Values estimated by a neural network for possibly hypothetical materials:

According to ML-r2SCAN+rVV10 with HSE06 band edges, Fe(110) on Si2N2O(010) (sinoite structure) has a Φ_Bn of 3.90 eV.
At the ML-r2SCAN+rVV10 with HSE06 band edges level, Y(0001) on Sr-ended SrHfO3(101) (orthorhombic perovskite structure) shows a Φ_Bn of 1.15 eV.
According to ML-r2SCAN+rVV10 with HSE06 band edges, the Cr(110)–YAlO₃(001) interface has a Φ_Bn of 2.86 eV.
At the ML-r2SCAN+rVV10 with HSE06 band edges level, the RuAl(110)–Sr-terminated SrZrO₃(010) interface shows a Φ_Bn of 1.83 eV.
According to ML-r2SCAN+rVV10 with HSE06 band edges, the Cu₃Au(111)–baddeleyite-type HfO₂(111) interface has a Φ_Bn of 1.92 eV.
At the ML-r2SCAN+rVV10 with HSE06 band edges level, the Mo(110)–Ta₂O₅(100) interface shows a Φ_Bn of 1.03 eV.
According to ML-r2SCAN+rVV10 with HSE06 band edges, the CuZn(110)–Al₂SiO₅(001) interface has a Φ_Bn of 3.49 eV.
According to ML-r2SCAN+rVV10 with HSE06 band edges, the Ta(110)–Y₂SiO₅(−111) interface has a Φ_Bn of 2.30 eV.
According to ML-r2SCAN+rVV10 with HSE06 band edges, the La(001)–Pb-terminated PbTiO₃(100) interface has a Φ_Bn of 0.50 eV.
At the ML-r2SCAN+rVV10 with HSE06 band edges level, Ni(001) on ZrO2-ended BaZrO3(001) (cubic perovskite structure) shows a Φ_Bn of 1.73 eV.
According to ML-r2SCAN+rVV10 with HSE06 band edges, the Bi(0001)–LaAlO₃(10−14) interface has a Φ_Bn of 1.85 eV.
At the ML-r2SCAN+rVV10 with HSE06 band edges level, Cd(0001) on MgO(110) (rock salt structure) shows a Φ_Bn of 2.96 eV.
According to ML-r2SCAN+rVV10 with HSE06 band edges, the Ru(0001)–PbO(001) interface has a Φ_Bn of 0.62 eV.
At the ML-r2SCAN+rVV10 with HSE06 band edges level, the Pb(001)–α-cristobalite-type SiO₂(111) interface shows a Φ_Bn of 4.65 eV.
According to ML-r2SCAN+rVV10 with HSE06 band edges, the Rh(001)–LaScO₃(100) interface has a Φ_Bn of 2.67 eV.
According to ML-r2SCAN+rVV10 with HSE06 band edges, the Cu₃Au(111)–4H-type SiC(11−20) interface has a Φ_Bn of 1.62 eV.
At the ML-r2SCAN+rVV10 with HSE06 band edges level, the Cd(0001)–polar orthorhombic hafnia-type ZrO₂(210) interface shows a Φ_Bn of 1.75 eV.
At the ML-r2SCAN+rVV10 with HSE06 band edges level, the Pt(001)–LiGaO₂(100) interface shows a Φ_Bn of 2.23 eV.
According to ML-r2SCAN+rVV10 with HSE06 band edges, Pd(001) on GeO2(0001) (quartz structure) has a Φ_Bn of 0.57 eV.
According to ML-r2SCAN+rVV10 with HSE06 band edges, CoAl(110) on MgGa2O4(001) (spinel structure) has a Φ_Bn of 1.36 eV.
According to ML-r2SCAN+rVV10 with HSE06 band edges, Al3Sc(111) on WO3(010) (monoclinic tungsten trioxide structure) has a Φ_Bn of -0.14 eV.
At the ML-r2SCAN+rVV10 with HSE06 band edges level, Pd(111) on LaPO4(001) (monazite structure) shows a Φ_Bn of 3.96 eV.
According to ML-r2SCAN+rVV10 with HSE06 band edges, the Al₃Sc(111)–polar orthorhombic hafnia-type HfO₂(100) interface has a Φ_Bn of 1.63 eV.
According to ML-r2SCAN+rVV10 with HSE06 band edges, the Pd(001)–4H-type SiC(10−10) interface has a Φ_Bn of 1.95 eV.